yttrium tantalum carbide (Y5TaC4) in C2/m, (001) surface plane
functional: ML-r2SCAN
work function: 3.11 eV